Compound, Space group, Theory, Width of the hyperbolic region [eV]
Dy2PtZn2, Cmcm, ML-DFT (r2SCAN), 0.000